ML estimates for known or invented materials (not simulated directly).

Calculations on amorphous boron-carbon (39 at.% B and 61 at.% C, ρ = 3.013 g/cm³) with ML-r²SCAN (remark: a learned potential made the glass) yield an ε$_{s}$ of 15.

Calculations on a-Hf$_{21.9}$Si$_{12.2}$Al$_{1.8}$O$_{49.9}$N$_{14.1}$ with ML-r²SCAN (remark: a learned potential made the glass) yield an ε$_{s}$ of 14.

Calculations on a-Si$_{31.1}$Sr$_{12.7}$O$_{18.5}$N$_{37.6}$ with ML-r²SCAN (remark: a learned potential made the glass) yield an ε$_{s}$ of 10.

Calculations on amorphous yttrium-phosphorus-hydrogen (13 at.% Y, 56 at.% P and 31 at.% H, ρ = 2.175 g/cm³) with ML-r²SCAN (remark: a learned potential made the glass) yield an ε$_{s}$ of 15.

Calculations on a-In$_{11.4}$Si$_{10.1}$W$_{9.1}$Ga$_{2}$O$_{67.5}$ with ML-r²SCAN (remark: a learned potential made the glass) yield an ε$_{s}$ of 9.

With ML-r²SCAN, we obtain for a-Nb$_{18.5}$Ti$_{7.2}$Pb$_{6.8}$O$_{67.5}$ (remark: a learned potential made the glass) an ε$_{s}$ of 26.

Calculations on amorphous Hf65Al21Si14 oxide with ML-r²SCAN (remark: a learned potential made the glass) yield an ε$_{s}$ of 14.

With ML-r²SCAN, we obtain for a-In$_{15.8}$Si$_{15.1}$Ge$_{5}$O$_{64}$ (remark: a learned potential made the glass) an ε$_{s}$ of 9.

With ML-r²SCAN, we obtain for amorphous Al61Si28B11 oxide (remark: a learned potential made the glass) an ε$_{s}$ of 6.4.

Calculations on a-(Si$_{0.69}$Ti$_{0.2}$Ge$_{0.11}$)O$_{2}$ with ML-r²SCAN (remark: a learned potential made the glass) yield an ε$_{s}$ of 5.3.

Calculations on amorphous germanium-silicon-tellurium (52 at.% Ge, 22 at.% Si and 26 at.% Te) with ML-r²SCAN (remark: a learned potential made the glass) yield an ε$_{s}$ of 21.

Calculations on a-Si$_{24.3}$B$_{5.9}$Al$_{2.1}$Zr$_{2.4}$O$_{65.3}$ with ML-r²SCAN (remark: a learned potential made the glass) yield an ε$_{s}$ of 4.4.

Calculations on a-Ta$_{18.6}$Ca$_{9}$Si$_{5.6}$O$_{66.8}$ with ML-r²SCAN (remark: a learned potential made the glass) yield an ε$_{s}$ of 14.

Calculations on amorphous Ti74La26 oxide with ML-r²SCAN (remark: a learned potential made the glass) yield an ε$_{s}$ of 29.

Calculations on a-Ba$_{16.4}$Si$_{11.5}$Nb$_{9.3}$O$_{62.8}$ with ML-r²SCAN (remark: a learned potential made the glass) yield an ε$_{s}$ of 12.

Calculations on a-Ga$_{27.4}$Ta$_{5.5}$Si$_{4.1}$O$_{63}$ with ML-r²SCAN (remark: a learned potential made the glass) yield an ε$_{s}$ of 11.

Calculations on a-In$_{16.1}$Zn$_{15.7}$Si$_{9.5}$O$_{58.8}$ with ML-r²SCAN (remark: a learned potential made the glass) yield an ε$_{s}$ of 12.

With ML-r²SCAN, we obtain for amorphous tungsten-arsenic-selenium (10 at.% W, 28 at.% As and 62 at.% Se) (remark: a learned potential made the glass) an ε$_{s}$ of 11.

Calculations on amorphous silicon-carbon-oxygen-hydrogen (45 at.% Si, 27 at.% C, 7 at.% O and 21 at.% H, ρ = 2.209 g/cm³) with ML-r²SCAN (remark: a learned potential made the glass) yield an ε$_{s}$ of 9.

With ML-r²SCAN, we obtain for a-Nb$_{15.8}$Al$_{6.9}$Si$_{6.9}$Zn$_{3.3}$O$_{67.1}$ (remark: a learned potential made the glass) an ε$_{s}$ of 12.

Calculations on amorphous Ge61La39 oxynitride with 42% N with ML-r²SCAN (remark: a learned potential made the glass) yield an ε$_{s}$ of 17.

With ML-r²SCAN, we obtain for a-Al$_{32.4}$B$_{12.6}$O$_{30.3}$N$_{24.8}$ (remark: a learned potential made the glass) an ε$_{s}$ of 8.

With ML-r²SCAN, we obtain for a-Ti$_{18}$Ba$_{10}$Na$_{6.8}$Hf$_{5.2}$O$_{59.9}$ (remark: a learned potential made the glass) an ε$_{s}$ of 16.

Calculations on amorphous Hf64Y36 oxynitride with 6% N with ML-r²SCAN (remark: a learned potential made the glass) yield an ε$_{s}$ of 20.

Calculations on amorphous B38Ba35Hf27 oxide with ML-r²SCAN (remark: a learned potential made the glass) yield an ε$_{s}$ of 11.

Calculations on a-Zn$_{20}$Si$_{11.7}$Y$_{10}$O$_{58.3}$ with ML-r²SCAN (remark: a learned potential made the glass) yield an ε$_{s}$ of 12.

Calculations on amorphous C56Al40F4 at 2.841 g/cm³ with ML-r²SCAN (remark: a learned potential made the glass) yield an ε$_{s}$ of 15.

With ML-r²SCAN, we obtain for amorphous Fe82Sr11Si7 oxynitride with 16% N (remark: a learned potential made the glass) an ε$_{s}$ of 14.

With ML-r²SCAN, we obtain for a-(Si$_{0.61}$Hf$_{0.24}$Zr$_{0.15}$)O$_{2}$ (remark: a learned potential made the glass) an ε$_{s}$ of 8.

Calculations on a-Al$_{24.1}$Ta$_{11.3}$O$_{64.5}$ with ML-r²SCAN (remark: a learned potential made the glass) yield an ε$_{s}$ of 11.

With ML-r²SCAN, we obtain for a-In$_{15.9}$Zn$_{14.3}$Si$_{6.5}$Sn$_{4.1}$O$_{59.3}$ (remark: a learned potential made the glass) an ε$_{s}$ of 13.

With ML-r²SCAN, we obtain for amorphous tungsten-sulfur (39 at.% W and 61 at.% S) (remark: a learned potential made the glass) an ε$_{s}$ of 13.